Machine-learning estimates for possibly hypothetical materials (not first-principles results):

Calculations on the (010) facet of TcF4 (P2/c) (from the bulk band edges) with ML-HSE06 yield an ionization potential of 9.99 eV. With ML-r2SCAN+U+rVV10, we obtain for the (0001) facet of Cr4C2O9Cl2 (P321) an ionization potential of 7.42 eV. Calculations on amorphous Sb38Ta31Al25Sr6 oxide with ML-HSE06 (remark: a learned potential made the glass) yield an estimated gap with tail states of 4.43 eV. With ML-RPBE, we obtain for the (201) facet of NbRh3N4 (Cmmm) an adsorption energy of N by RPBE of 0.71 eV. With ML-r2SCAN+rVV10, we obtain for Na4Ti3GeP4 (P3m1) a bulk modulus of 44.6 GPa. With ML-r2SCAN, we obtain for RuCeB4 (P4/mmm) an estimated band gap of 0.00 eV. Calculations on Ga3In4Mg3La2 (Cmcm) with ML-r2SCAN yield a plasma frequency of 3.24 eV. Calculations on the (001) facet of Bi2Co3S2 (C2/m) with ML-BEEF-vdW, on RPBE's structures yield an adsorption energy of H by BEEF-vdW of 0.42 eV. With ML-HSE06 with spin–orbit coupling, we obtain for the In0.4375Ga0.5625P0.5625Sb0.4375/MgS0.5625Te0.4375 heterojunction, strained to Ge (110) (remark: this method failed a lab check) a hole barrier from the first layer into the second of 1.30 eV. Calculations on a VZn3/aluminum nitride (000-1) Schottky contact with ML-r2SCAN with HSE06 band edges (remark: this method failed a lab check) yield an electron barrier of 3.25 eV. With ML-r2SCAN, we obtain for Sr3Pd on amorphous ZrO2 (remark: a learned potential made the glass) a unrelaxed work of separation of 2.66 J/m². Calculations on glassy Te22.7Si10.7O66.7 with ML-r2SCAN+rVV10 (remark: a learned potential made the glass) yield a Young's modulus of 50.3 GPa. Calculations on TlBa2Nb3O10 (P4/mmm) with ML-r2SCAN yield a mean electron effective mass of 0.47 electron masses. Calculations on Zn2SrN2 (P-3m1) with ML-r2SCAN+rVV10 yield a mean lattice thermal conductivity with one isotope of each element at 300 K by the Boltzmann equation in r2SCAN of 9.3 W/(m K). With ML-r2SCAN, we obtain for Ca2RhIr4B4 (Fmmm) an estimated band gap of 0.00 eV. Calculations on crystalline Fe3Hf deposited on a-HfO2 with ML-r2SCAN (remark: a learned potential made the glass; this method failed a lab check) yield an effective work function of 3.85 eV.